Estimates from a network trained on simulations (not first-principles results):

Calculations on Al2Be3F12 (R-3c) with ML-DFT (r2SCAN) yield a first-order pressure coefficient of the electronic gap of 89 meV/GPa. Calculations on CoSnS2O8 (P-1) with ML-r2SCAN+U yield a first-order pressure coefficient of the electronic gap of -23 meV/GPa. Calculations on AuNdSrO3 (Cmcm) with ML-DFT (r2SCAN) (remark: 4f levels left out) yield a first-order pressure coefficient of the electronic gap of 16 meV/GPa. Calculations on VSrSb2O8 (Cmmm) with ML-r2SCAN+U yield a first-order pressure coefficient of the electronic gap of 8 meV/GPa.